Output of a DFT surrogate for known or invented materials

Within ML-r2SCAN+rVV10, CsTl4Br5 in Immm is found to have an electron density of states mass of 0.99 m_e.